The standard ML-estimated formation enthalpy of Tm5Mg4 is -0.10 eV/atom.